Crystal; Symmetry; Functional; Predicted band gap [eV]
YPd4Pt; C2/m; ML-r²SCAN; 0.0